Formula  Functional  Remark  Mass density (ρ) [g/cm3]
amorphous Co62B15Fe10Al13  ML-r²SCAN  a learned potential made the glass  7.5
non-crystalline Hf0.58Zr0.21Al0.21O1.703N0.128  ML-r²SCAN+rVV10  a learned potential made the glass  7.7
amorphous Ta0.44Y0.4Zr0.16O1.23N0.53  ML-r²SCAN+rVV10  a learned potential made the glass  7.0
amorphous Hf80B20  ML-r²SCAN  a learned potential made the glass  13.1
non-crystalline (SiO2)0.83(B2O3)0.088(Li2O)0.082  ML-r²SCAN+rVV10  a learned potential made the glass  2.2
a-Co61Ge18Si21 (at.%)  ML-r²SCAN  a learned potential made the glass  7.8
non-crystalline Ge60As21Sb19 (at.%)  ML-r²SCAN+rVV10  a learned potential made the glass  5.5
amorphous Fe64B18Zr18  ML-r²SCAN  a learned potential made the glass  7.1